Formula  Symmetry  System  Functional  Remark  Result
Ti3InH  Pm-3m  -  ML-r2SCAN+rVV10  -  plasma frequency 2.12 eV
aluminum nitride (10−10)/rhodium(001) interface  -  -  ML-r2SCAN+rVV10 with HSE06 band edges  -  electron barrier 3.44 eV
K2RbUSe4  P2/m  -  ML-hybrid DFT (HSE06)  -  estimated band gap 1.77 eV
Ba2FeOsO6  R-3m  Mn replacing Fe (Mn_Fe)  ML-hybrid DFT (HSE06)  further charges may be stable  transition level above valence band (+1/0) 0.70 eV
Sr2TaWO6  I4/m  -  ML-DFT (r2SCAN)  -  estimated band gap 0.15 eV
amorphous Si0.43Ta0.41Al0.08Ti0.08O2.165  -  -  an ML model of a learned potential  -  density 4.25 g/cm³
CdGa7  Fm-3m  -  ML-DFT (r2SCAN)  -  bulk modulus 57 GPa
La2NaGaS5  C2  -  ML-DFT (r2SCAN)  -  static dielectric constant 18.5
amorphous Si0.3Te0.48O0.22  -  -  ML-r2SCAN+rVV10  a learned potential made the glass  density 4.10 g/cm³
Nd4Sc2TaPO14  P2_1/c  -  ML-GW (G0W0@r2SCAN)  4f levels left out  estimated band gap 6.04 eV
CaVO2  R-3m  -  ML-r2SCAN+U  without LO-TO splitting  highest zone-center phonon frequency 502 cm⁻¹
TmRh2Ge2  I4/mmm  (2 1 1) surface plane  ML-RPBE  -  adsorption energy of N by RPBE 0.02 eV
amorphous Sn0.35As0.07Se0.58  -  -  an ML model of a learned potential  -  density 5.07 g/cm³
zinc aluminate (001)/rhodium(111) interface  -  -  ML-r2SCAN+rVV10  this method failed a lab check  work of separation 1.18 J/m²
PaCr4Si4O15  Pbca  -  ML-r2SCAN+U  -  mean electron effective mass 13.7 electron masses
Ni in Ti at 750 K  -  -  ML-DFT (r2SCAN)  -  free energy of segregation to grain boundaries -0.63 eV